tetragonal Sc4CaN4 (space group I4/m) by ML-r2SCAN meta-GGA => shear modulus 102 GPa
CsBiHgBr6 (space group P21) by ML-r2SCAN+rVV10 => CBM effective mass 0.99 m_e
MoO3(100) covered by Ir(001) by ML-r2SCAN+rVV10 with HSE06 band edges => n-type barrier height 0.38 eV
CrO(SO4)·H2O (space group P212121) by ML-r2SCAN meta-GGA => shear modulus 34.8 GPa
HfNbBC (space group Cmcm) by ML-r2SCAN meta-GGA => bulk modulus 251 GPa
amorphous Al/Mg-doped SiO2 (13 cation % Al and 8 cation % Mg) by ML-r2SCAN+rVV10 (remark: a learned potential made the glass) => density (d) 2.34 g/cc
GaY on top of amorphous HfO2, with 2 interfacial O atoms per nm² by ML-r2SCAN meta-GGA (remark: a learned potential made the glass; this method failed a lab check) => effective gate work function φ_m,eff 3.40 eV
monoclinic Au3Ni3Zr6Hf4 (space group P2/m) by ML-r2SCAN meta-GGA => free-carrier plasma frequency 2.39 eV
orthorhombic AgLa2RbO4 (space group Cmcm) by ML-r2SCAN+rVV10 => predicted energy band gap 2.85 eV
Ga3Y on amorphous Al2O3 by ML-r2SCAN meta-GGA (remark: a learned potential made the glass; this method failed a lab check) => effective gate work function φ_m,eff 3.62 eV
SrSc2O4 (space group Cmcm) by ML-r2SCAN+rVV10 => bulk modulus 160 GPa
VN(110) covered by RuAl(110) by ML-r2SCAN+rVV10 (remark: this method failed a lab check) => work of separation 3.77 J m-2
amorphous arsenic-antimony (57 at.% As and 43 at.% Sb) by ML-r2SCAN+rVV10 (remark: a learned potential made the glass) => density (d) 5.63 g/cc
C49 ZrSi2(001) contact on trigonal BaMg2Bi2(0001) by ML-r2SCAN+rVV10 with HSE06 band edges (remark: this method failed a lab check) => n-type barrier height 0.68 eV
Sr0.5Pb0.5Zr0.75Ti0.25O3/KTaO3 on GdScO3(001) by an ML model of a dielectric-dependent hybrid with spin–orbit coupling (remark: this method failed a lab check) => VBO (Sr0.5Pb0.5Zr0.75Ti0.25O3 relative to KTaO3) 1.12 eV
orthorhombic Ru3Mo21Ni16O8 (space group Pmm2) by ML-r2SCAN+U (remark: without LO-TO splitting) => highest optical phonon frequency at Γ 533 1/cm
tetragonal FeMn2Si6 (space group P4/mmm) by ML-r2SCAN meta-GGA => free-carrier plasma frequency 1.93 eV
amorphous Zr47As31Ti22 oxide by ML-r2SCAN+rVV10 (remark: a learned potential made the glass) => E-modulus 99 GPa
Ba2Y2O5 (space group P21/c) by ML-r2SCAN, averaged at 300 K, over all directions => average hole effective mass 3.3 m_e
In0.125Al0.875As0.4375P0.5625/In0.25Ga0.75P on GaAs(001) by ML-HSE06 with spin–orbit coupling (remark: this method failed a lab check) => CBO (In0.25Ga0.75P relative to In0.125Al0.875As0.4375P0.5625) 0.26 eV
MgTi2Rh2 (space group P4/mbm) by ML-r2SCAN meta-GGA => formation energy from the elements -0.62 eV atom⁻¹
tetragonal CaB2C2 (space group P4/mbm) by ML-r2SCAN meta-GGA => predicted energy band gap 0.27 eV
La3AlTe6 (space group P21212), neutral La vacancy, La-rich by ML-r2SCAN meta-GGA => E_f 6.13 eV
Sn7TiNb8O24N8 (space group P1) by ML-HSE06 hybrid DFT => high-frequency dielectric constant ε_∞ 5.77
Au3Os on amorphous ZrO2 by ML-r2SCAN meta-GGA (remark: a learned potential made the glass) => unrelaxed work of separation 0.66 J m-2
orthorhombic Lu2InN3 (space group Cmc2_1) by ML-r2SCANh => ε_s 13.6
Cu3VTe3Se (space group C2/c) by ML-r2SCAN meta-GGA => shear modulus 20.2 GPa
monoclinic Sn5S8 (space group C2/m) by ML-HSE06 hybrid DFT => predicted energy band gap 0.89 eV
perovskite YScO3(001)/orthorhombic Ag5SbS4(010) by ML-r2SCAN+rVV10 (remark: this method failed a lab check) => work of separation 0.92 J m-2
bcc Nb(111)/fcc Pd(111) by ML-r2SCAN+rVV10 (remark: this method failed a lab check) => work of separation 4.73 J m-2
amorphous SiO2/HfO2 with a mixed-oxide dipole layer (50% Ag, 50% Lu, 3.6×10¹⁴ cations/cm²) by ML-r2SCAN meta-GGA (remark: a learned potential made the glass; this method failed a lab check; the HfO2 is largely crystalline) => ΔVt -0.804 V
cubic SrMg(111) contact on zircon-type GdVO4(110) by ML-r2SCAN+rVV10 with HSE06 band edges (remark: this method failed a lab check; 4f levels left out) => n-type barrier height 0.39 eV